A fitted model's guesses for materials that may not exist:

When amorphous Si86Y7Al7 oxide is calculated with an ML model of a learned potential, the mass density (ρ) is 2.38 g/cm^3.

We ran an ML model of a learned potential on a-Te₄₀S₃₀Sb₂₀Sn₁₀ and found that its mass density (ρ) is 5.15 g/cm^3.

When a-Ge₂₅Te₁₃Se₂₂S₄₀ (at.%) is calculated with an ML model of a learned potential, the mass density (ρ) is 3.39 g/cm^3.

We ran an ML model of a learned potential on amorphous Ge23Si11Te66 and found that its mass density (ρ) is 4.94 g/cm^3.